Machine-learning estimates for real and hypothetical materials (not simulated directly)

ML-r2SCAN+rVV10 gives the (001) surface of CrK3P2RbS34 (space group Pmmn) an ionization potential of 5.08 eV.